Surrogate-model predictions

diamond, O_C-Sb_C complex; ML-HSE06 (remark: shallow levels aren't counted); +1/0 ionization level above the VBM: 2.31 eV
wurtzite GaN, V_Ga-N_i pair; estimated HSE06; stabilization energy of the pair in v_Ga(0) + N_i(+1) → v_Ga–N_i(+1): 3.89 eV
bixbyite In2O3, Sc_In-O_i pair; estimated HSE06 (remark: shallow levels aren't counted); +1/0 charge-state transition energy above the VBM: 1.01 eV
rhombohedral LaAlO3 in R-3c, Be-on-La substitution in the first coordination shell of the Lu_Al substitutional defect; ML-predicted HSE06; binding energy of the neutral pair: 0.77 eV
α-Al2O3 in R-3c, C_Al-Li_Al complex; surrogate HSE06 (remark: shallow levels aren't counted); +2/+1 level, VBM-referenced: 0.48 eV
beta-Ga2O3, hydrogen interstitial beside substitutional silver on the gallium sublattice; ML-HSE06 (remark: shallow levels aren't counted); +1/0 transition level relative to the CBM (downward): 3.11 eV
fluorite CeO2, F on O's site next to interstitial O; ML-estimated HSE06; reaction energy gain for F_O(+1) + O_i(+1) → F_O–O_i(+2): -0.1 eV
ZnTe in F-43m, P in interstitial configuration [+1], zinc-blende; ML-predicted r2SCAN; migration barrier: 0.55 eV
wurtzite AlN, interstitial Cl next to interstitial N; ML-HSE06; binding energy when E_F lies at mid-gap: 2.11 eV
rock-salt MgO, complex of the C_i defect and the In_Mg substitutional defect at nearest-neighbour separation; surrogate HSE06; energy released by the reaction In_Mg(+1) + C_i(+4) → In_Mg–C_i(+5): -2.07 eV
4H-SiC in P63mc, Ni at an interstitial site and Si at a site normally held by C side by side; estimated HSE06; binding energy (positive if they attract) (Si_C(+1) + Ni_i(+1) → Si_C–Ni_i(+2)): 1.1 eV
beta-Si3N4 in P63/m, nearest-neighbor pair of substitutional Li on the Si sublattice and As substituting for Si; ML-predicted HSE06 (remark: shallow levels aren't counted); ε(0/-1) above the valence band maximum: 1.48 eV
diamond-cubic Ge in Fd-3m, vacancy of Ge next to interstitial vanadium (V, which isn't a vacancy); ML-predicted HSE; association energy (Vac_{Ge}^2- + vanadium_{i}^+ ⇌ (Vac_{Ge}-vanadium_{i})^-, isolated defects minus complex): 2.65 eV
hexagonal La2O3, potassium substituting for lanthanum paired with a copper interstitial; ML-predicted HSE06; energy gain upon K_La(-1) + Cu_i(+2) → K_La–Cu_i(+1): 0.85 eV
polar orthorhombic HfO2, Be_Hf with a neighbouring V_Hf in charge state -6; ML-predicted HSE06; migration enthalpy: 1.87 eV
zinc-blende GaAs in F-43m, Mn on the Ga sublattice paired with substitutional Se on the As site at nearest-neighbour distance; surrogate HSE06; binding energy, neutral complex from neutral partners: 1.63 eV
anatase (TiO2), complex of a single Cu interstitial and one C atom in place of a host O atom at nearest-neighbour separation; estimated HSE06; binding energy (positive if they attract) (C_O(+4) + Cu_i(+1) → C_O–Cu_i(+5)): 0.11 eV
alpha-quartz GeO2, S_O substitution paired with Sn on the Ge site; surrogate HSE06 (remark: shallow levels aren't counted); +4/+3 thermodynamic level below the CBM: 5.06 eV
cubic BN, Ba_B with a neighbouring V_B carrying total charge -4; estimated HSE06; activation energy for migration: 3.9 eV
fluorite CaF2, P at a site normally held by F and Sr occupying one Ca site on neighbouring sites; surrogate HSE06 (remark: shallow levels aren't counted); ε(+5/+4) measured down from the conduction band edge: 8.28 eV
wurtzite BeO in P63mc, first-neighbour pair formed by As substituting for Be and substitutional Mg on the Be site; estimated HSE06 (remark: shallow levels aren't counted); transition level for +3/+2 relative to the VBM: 2.35 eV
bulk 2H-MoS2, F_S-Sn_Mo complex; estimated HSE06; binding energy of the -2 complex: 0.75 eV
monoclinic ZrO2 in P21/c, Cl at a site normally held by O next to substitutional W on the Zr site; estimated HSE06; association energy for Cl_O(+3) + W_Zr(+2) → Cl_O–W_Zr(+5): -0.9 eV
rutile SnO2, N_O substitutional defect next to interstitial Mn; surrogate HSE06; binding energy for N_O(0) + Mn_i(+2) → N_O–Mn_i(+2): 1.25 eV
ZnO in P63mc, Nb_i in the +3 charge state, wurtzite; ML-r2SCAN; diffusion barrier: 1.18 eV
fcc Cu, Lu_Cu–V_Cu complex; ML-predicted r2SCAN; migration energy: 0.97 eV
α-quartz SiO2, V_O vacancy beside Be substituting for Si; ML-HSE06; fixed-charge binding energy (q = +1): 4.19 eV
silicon, cobalt atom at an interstitial site beside a N_Si substitution; ML-HSE06; charge-conserving binding energy for N_Si(-1) + Co_i(+1) → N_Si–Co_i(0): 1.57 eV
WS2 in P63/mmc, Cl_i carrying total charge -1, bulk 2H; ML-r2SCAN; diffusion barrier: 0.92 eV
zinc-blende InP, S on P's site next to interstitial P; ML-estimated HSE06 (remark: shallow levels aren't counted); transition level above valence band (+1/0): 0.52 eV
zinc-blende BAs, La substituting for B beside Fe at a B site; estimated HSE06; binding energy (positive if they attract) (Fe_B(-1) + La_B(0) → Fe_B–La_B(-1)): 0.12 eV
zinc-blende GaP, molybdenum substituting for gallium beside a beryllium atom occupying a gallium site; surrogate HSE06; pair binding energy (Be_Ga(-1) + Mo_Ga(+1) → Be_Ga–Mo_Ga(0)): 0.41 eV